A fitted model's guesses (not simulated directly):

Q: What does ML-r2SCAN+U give for CoZn₂Ti₃Ta₆O₂₄ (P2₁/m, no. 11)?
A: The average electron effective mass is 3 m_0.

Q: What does ML-r2SCAN+rVV10 give for Au₃IrTl₂Rb₃KCl₁₂ (P1̄, no. 2)?
A: The average electron effective mass is 1.3 m_0.

Task: estimate the ML-r2SCAN+rVV10 result for PaOTeI (R3m, no. 160).
Answer: average electron effective mass 6 m_0

Task: estimate the ML-r2SCAN+U result for WIn₂O₄ (P3̄m1, no. 164).
Answer: average electron effective mass 1.2 m_0

Task: estimate the ML-r2SCAN result for HgNa₂GeTe₄ (I4̄2m, no. 121).
Answer: average electron effective mass 0.23 m_0

Q: What does ML-r2SCAN give for Ba3O2(O2) (P4/nmm)?
A: The average electron effective mass is 0.7 m_0.

Task: estimate the ML-r2SCAN+rVV10 result for MgAgAsSe₃ (P2₁/m, no. 11).
Answer: average electron effective mass 0.28 m_0

Task: estimate the ML-r2SCAN+rVV10 result for InCs₂AsTe (P1̄, no. 2).
Answer: average electron effective mass 0.3 m_0

Task: estimate the ML-r2SCAN+rVV10 result for In₅CuTe₈ (P4̄2m, no. 111).
Answer: average electron effective mass 0.15 m_0

Q: What does ML-r2SCAN+rVV10 give for C16H14Rb2N6O5 (C2)?
A: The average electron effective mass is 8 m_0.

Task: estimate the ML-r2SCAN+U result for Cr₃AlS₃O₃ (P3m1, no. 156).
Answer: average electron effective mass 1.6 m_0

Task: estimate the ML-r2SCAN result for Ce₂Se₃O₉ (P1̄, no. 2).
Answer: average electron effective mass 23 m_0

Task: estimate the ML-r2SCAN+rVV10 result for Mo₂SnO₈ (C2/c, no. 15).
Answer: average electron effective mass 1.9 m_0

Task: estimate the ML-r2SCAN+rVV10 result for LiNaK₂Te₂ (Ibam, no. 72).
Answer: average electron effective mass 0.27 m_0

Q: What does ML-r2SCAN+rVV10 give for Rb3CeU2Se6 (C2/m)?
A: The average electron effective mass is 0.5 m_0.

Task: estimate the ML-r2SCAN result for Al₃O₄F (Cmcm, no. 63).
Answer: average electron effective mass 0.4 m_0

Task: estimate the ML-r2SCAN result for PtAu2MoO6 (Pbcm).
Answer: average electron effective mass 1.2 m_0

Task: estimate the ML-r2SCAN+rVV10 result for C₁₅H₁₆N₂ (P1̄, no. 2).
Answer: average electron effective mass 5 m_0

Q: What does ML-r2SCAN give for K₂W₂S₁₁Te₂ (Pnma, no. 62)?
A: The average electron effective mass is 3 m_0.

Task: estimate the ML-r2SCAN result for Ca8Cd2Se5S5 (P3m1).
Answer: average electron effective mass 0.4 m_0

Task: estimate the ML-r2SCAN result for CaHf₄P₆O₂₄ (P1, no. 1).
Answer: average electron effective mass 10 m_0

Q: What does ML-r2SCAN+rVV10 give for C₁₀H₁₁NO₈Zn (P2₁, no. 4)?
A: The average electron effective mass is 6 m_0.

Task: estimate the ML-r2SCAN, without spin-orbit coupling, over all directions result for CrRbTeO₆ (P312, no. 149).
Answer: average electron effective mass 19 m_0

Q: What does ML-r2SCAN+U+rVV10 give for UNaFr₂Cl₆ (Fm3̄m, no. 225)?
A: The average electron effective mass is 1.6 m_0.